Surrogate-model predictions

ML-predicted r²SCAN+rVV10 gives cubic CaTe (100)/orthorhombic In4Te3 (010) a work of interfacial separation of 0.31 J/m^2.
ML-predicted r²SCAN+rVV10 gives tetragonal Ta4N5 (001)/tetragonal NbAs (001) a work of interfacial separation of 3.99 J/m^2.
ML-predicted r²SCAN+rVV10 gives fcc Cu (100)/fcc Co (110) a work of interfacial separation of 3.1 J/m^2.
ML-predicted r²SCAN+rVV10 predicts that CsCl-type PrCd (110)/tetragonal Hf2Ge (112) has a work of interfacial separation of 2.5 J/m^2.